Surrogate-model predictions for real and hypothetical materials (not calculations).

ML-r2SCAN with HSE06 band edges predicts that a nitrogen dopant on an oxygen site (N_O) in sodium orthogermanate (No. 2) (remark: further charges may be stable) has a (+/0) thermodynamic transition level above the valence band edge of 1.29 eV.
ML-HSE06 predicts that antisite beryllium on the carbon sublattice (Be_C) in Be4Si3CN8 (No. 1) (remark: further charges may be stable) has a (+/0) thermodynamic transition level above the valence band edge of 0.69 eV.
ML-HSE06 predicts that an aluminum dopant on a magnesium site (Al_Mg) in Mg5ZnO6 (No. 12) (remark: further charges may be stable) has a (+/0) thermodynamic transition level above the valence band edge of 5.58 eV.
ML-DD-RSH-CAM predicts that antisite gallium on the magnesium sublattice (Ga_Mg) in magnesium gallate (No. 74) (remark: further charges may be stable) has a (+/0) thermodynamic transition level above the valence band edge of 6.06 eV.
ML-r2SCAN+rVV10 with HSE06 band edges gives a nickel dopant on an arsenic site (Ni_As) in CaAs (No. 189) (remark: further charges may be stable) a (+/0) thermodynamic transition level above the valence band edge of 0.16 eV.
ML-r2SCAN+rVV10 with HSE06 band edges predicts that an arsenic dopant on a sulfur site (As_S) in Cs2Ni3S4 (No. 194) (remark: further charges may be stable) has a (+/0) thermodynamic transition level above the valence band edge of 0.51 eV.
ML-r2SCAN with HSE06 band edges gives antisite cesium on the yttrium sublattice (Cs_Y) in CsRb2YF6 (No. 12) (remark: further charges may be stable) a (+/0) thermodynamic transition level above the valence band edge of 1.71 eV.
ML-HSE06 predicts that a barium vacancy defect (Vac_Ba) in Ba2BeAs2 (No. 72) (remark: further charges may be stable) has a (+/0) thermodynamic transition level above the valence band edge of 0.01 eV.
ML-PBE0 gives a lutetium dopant on a hafnium site (Lu_Hf) in hafnium oxide (No. 14) (remark: further charges may be stable) a (+/0) thermodynamic transition level above the valence band edge of 0.58 eV.
ML-r2SCAN+rVV10 with HSE06 band edges gives a niobium dopant on an antimony site (Nb_Sb) in BeAlGaSb4 (No. 12) (remark: further charges may be stable) a (+/0) thermodynamic transition level above the valence band edge of 0.11 eV.
ML-HSE06 predicts that an oxygen vacancy defect (Vac_O) in CaZn3Sn3CO12 (No. 5) (remark: further charges may be stable) has a (+/0) thermodynamic transition level above the valence band edge of 2.72 eV.
ML-DD-RSH-CAM gives antisite nitrogen on the indium sublattice (N_In) in ordered In0.25Al0.75N (No. 215) (remark: further charges may be stable) a (+/0) thermodynamic transition level above the valence band edge of 2.55 eV.